According to ML-r2SCAN, the orthorhombic Ge2 O6 Tc1(101) surface [Pnnm, No. 58] has an E_surf of 1.33 J m-2.

According to ML-r2SCAN+rVV10 with HSE06 band edges, the SrS2(001)/SnO(001) interface has a valence band discontinuity ΔEv (positive if higher in SrS2) of -0.99 eV.

At the ML-r2SCAN level, Ca3Zn in contact with amorphous ZrO2 (remark: a learned potential made the glass; this method failed a lab check) shows a metal gate effective work function of 3.54 eV.

According to ML-r2SCAN, KNa4Pd3F12 [Im-3] has an enthalpy of formation of -2.25 eV/atom.

At the ML-r2SCAN level, the tetragonal B2 Co1 Mo1 Nb1(100) surface [P4/mbm, No. 127] shows a work function of 4.35 eV.

At the ML-RPBE level, the orthorhombic Ag13 Zn3(111) surface [Amm2, No. 38] shows a RPBE ΔE_ads(*H) of 0.25 eV.

According to ML-r2SCAN with hybrid band edges, amorphous Al0.7Ga0.3O1.5/InGaP2 (remark: a learned potential made the glass; this method failed a lab check) has a conduction-band offset ΔEc (Al0.7Ga0.3O1.5 relative to InGaP2) of 1.31 eV.

At the ML-r2SCAN level, amorphous aluminum indium zirconium oxide (Al0.38In0.32Zr0.3O1.65) (remark: a learned potential made the glass) shows an εs of 15.3.

According to ML-r2SCAN, rhombohedral Al2 Fe3 Gd1 V1 W1 [R3m, No. 160] has a G of 80 GPa.

At the ML-HSE06 level, Rb4Sn2As6P9 [C2] shows a high-frequency dielectric constant of 6.53.

At the ML-r2SCAN+rVV10 level, the monoclinic ZrO2(110)/BaB2O4(11-20) interface (remark: this method failed a lab check) shows a work of separation (WoS) of 1.38 J m-2.

According to ML-r2SCAN+U, triclinic Ba1 Co2 Ge1 O6 [P-1, No. 2] (calculated at 300 K) has a lattice thermal conductivity κ_pure of isotopically pure material of 10.0 W m⁻¹ K⁻¹.

At the ML-r2SCAN level, tetragonal Co6 Ga1 Ge1 [P4/mmm, No. 123] shows an enthalpy of formation of -0.06 eV/atom.

According to ML-r2SCAN+rVV10 with HSE06 band edges, a N-on-S substitution (NS) in monoclinic S7 Si2 [P21/c, No. 14] (under the most favorable growth conditions for the defect) (remark: further charges may be stable) has a formation energy with the Fermi level at midgap of 2.29 eV.

At the ML-DD-RSH-CAM level, Mg on the Al site (MgAl) in rhombohedral Al2 Mg1 O4 [R-3m, No. 166] (remark: further charges may be stable) shows a (0/+1) charge transition level above the VBM of 1.02 eV.

At the ML-r2SCAN+rVV10 with HSE06 band edges level, Sb(0001) deposited on InAs(110) (remark: this method failed a lab check) shows a ΦBn of -0.32 eV.

At the ML-r2SCAN level, monoclinic Cu3 Mg4 Sb3 Ti9 Zn2 [Cm, No. 8] shows a bulk modulus B of 95 GPa.

At the ML-r2SCAN+rVV10 with HSE06 band edges level, the CsCuO(110)/CaSnF6(01-12) interface shows a valence band discontinuity ΔEv (positive if higher in CsCuO) of 6.93 eV.

At the ML-r2SCAN level, tetragonal Al1 B1 Ni3 U1 [I41/amd, No. 141] shows a bulk modulus B of 158 GPa.

At the ML-r2SCAN+rVV10 with HSE06 band edges level, the tetragonal ZrO2(100)/La2Si2O7(011) interface shows a valence band discontinuity ΔEv (positive if higher in ZrO2) of -0.01 eV.

At the ML-r2SCAN+rVV10, averaged at 300 K level, RbCdGeAs2 [P-1] shows an avg. mh* of 0.91 m_e.

At the ML-r2SCAN+rVV10 with HSE06 band edges level, NbPd3(001) deposited on TlCl(100) (remark: this method failed a lab check) shows a ΦBn of 0.27 eV.

According to ML-r2SCAN+rVV10, the TeF4 homobilayer (remark: this method failed a lab check) has a reversible work of separation per unit interface area of 0.396 J m-2.

According to ML-r2SCAN+U, orthorhombic F1 O4 Pu1 V1 [Pnma, No. 62] has a G of 40.0 GPa.

According to ML-r2SCAN+rVV10, the LiCl(100)/MnO2(110) interface (remark: this method failed a lab check) has a work of separation (WoS) of 0.56 J m-2.

According to ML-r2SCAN, a neutral missing Mo atom (Va_Mo) in orthorhombic Mo6 Ti1 V5 [Immm, No. 71] (molybdenum chemical potential at its upper limit) has a defect formation energy of 3.13 eV.

According to ML-r2SCAN with HSE06 band edges, TiSb on AlN(000-1) (remark: this method failed a lab check) has a ΦBn of 1.86 eV.

At the ML-vdW-DF-cx level, MgHf2N2 [P-3m1] shows an enthalpy of formation of -1.32 eV/atom.

At the ML-r2SCAN and HSE06 level, triclinic Cl1 Er1 O8 Se2 Sn3 [P-1, No. 2] shows a static relative permittivity of 14.8.

According to ML-HSE06+SOC, a GaN/Ga0.8125In0.1875N heterostructure, pseudomorphic on Al0.1875Ga0.8125N(10−10) (remark: this method failed a lab check) has a conduction band discontinuity ΔEc (positive if higher in In0.1875Ga0.8125N) of -0.49 eV.

According to ML-HSE06+SOC, an In0.6875Ga0.3125As0.6875Sb0.3125/In0.25Al0.75As0.75Sb0.25 heterostructure, pseudomorphic on GaSb(110) (remark: this method failed a lab check) has a conduction band discontinuity ΔEc (positive if higher in In0.25Al0.75As0.75Sb0.25) of 0.66 eV.

At the ML-r2SCAN with HSE06's shift level, a-B-C (19 at.% C, balance B) (remark: a learned potential made the glass; this method failed a lab check) shows a predicted Tauc gap of 2.95 eV.